Output of a DFT surrogate for materials that may not exist (not simulated directly).

Calculations on Pt3Co2Ga8ZnAl4 in No. 156 with ML-DFT (r2SCAN) yield a Debye temperature (ΘD) of 315 K.
With ML-r2SCAN+rVV10, we obtain for MgCu2 (111) deposited on Si (100), coincidence cell 3 an interface dipole barrier of -0.35 eV.